Ra₃GeN₃ in R3̄, no. 148, (101̄1) facet, from the bulk band edges; ML-r²SCAN; ionization potential 1.95 eV
HfSn₇O₈(SO₄)₈ in P1̄, no. 2, (010) facet, from the bulk band edges; ML-HSE06; ionization potential 10.22 eV
RbBa2GaSe4 in Pnma, (011) surface, from the bulk band edges; ML-r²SCAN; ionization potential 4.31 eV
NaSiTaO₅ in C2/c, no. 15, (001) facet, from the bulk band edges; ML-r²SCAN; ionization potential 7.87 eV
ordered Ba₃RaAl₆In₀.₅Ga₁.₅S₁₆ in Pm, no. 6, (013) facet, from the bulk band edges; ML-r²SCAN; ionization potential 6.18 eV
NaNdNiWO6 in P21/m, (20-1) surface, from the bulk band edges; ML-HSE06 (remark: 4f levels left out); ionization potential 6.29 eV
Ag₂GeTeS₂ in Cmc2₁, no. 36, (100) facet, from the bulk band edges; ML-HSE06; ionization potential 5.73 eV
ordered AgGa₀.₅Al₀.₅S₂ in P3̄m1, no. 164, (101̄1) facet, from the bulk band edges; ML-HSE06; ionization potential 6.45 eV
CrSnO4F2 in C2/m, (001) surface, from the bulk band edges; ML-HSE06; ionization potential 10.24 eV
ZnO in Fm3̄m, no. 225, (210) facet, from the bulk band edges; ML-HSE06; ionization potential 6.28 eV
Ti2As2O7 in Fdd2, (010) surface, from the bulk band edges; ML-r²SCAN; ionization potential 7.11 eV
BaCaCrF₇ in P2/c, no. 13, (010) facet, from the bulk band edges; ML-r2SCAN+U; ionization potential 7.36 eV
RbTlBeBr₄ in P2₁/m, no. 11, (001) facet, from the bulk band edges; ML-r2SCAN+rVV10; ionization potential 6.07 eV
Cs₂TlGaO₄ in I4̄, no. 82, (100) facet, from the bulk band edges; ML-r2SCAN+U; ionization potential 5.74 eV
BaMgTiO₄ in Imma, no. 74, (013) facet, from the bulk band edges; ML-HSE06; ionization potential 5.73 eV
Cs₂CaAt₂Cl₂ in I4/mmm, no. 139, (110) facet, from the bulk band edges; ML-HSE06; ionization potential 6.15 eV
CaSe₃ in P2₁/m, no. 11, (001) facet, from the bulk band edges; ML-r2SCAN+rVV10; ionization potential 5.61 eV
AcAlO3 in P21/m, (001) surface, from the bulk band edges; ML-HSE06; ionization potential 6.43 eV
CrPO₄ in Imma, no. 74, (112) facet, from the bulk band edges; ML-HSE06; ionization potential 8.72 eV
Na₄MgAs₂ in R3̄m, no. 166, (101̄1) facet, from the bulk band edges; ML-HSE06; ionization potential 3.15 eV
Cu₉Tc₂Sn₃B₆O₂₆ in R3̄, no. 148, (0001) facet, from the bulk band edges; ML-HSE06; ionization potential 6.00 eV
SrSn₂S₅ in Pccn, no. 56, (010) facet, from the bulk band edges; ML-r2SCAN+rVV10; ionization potential 5.79 eV
CaBrI in P4/nmm, no. 129, (001) facet, from the bulk band edges; ML-HSE06; ionization potential 7.44 eV
SrCuGaP₂ in P2₁/c, no. 14, (010) facet, from the bulk band edges; ML-HSE06; ionization potential 3.75 eV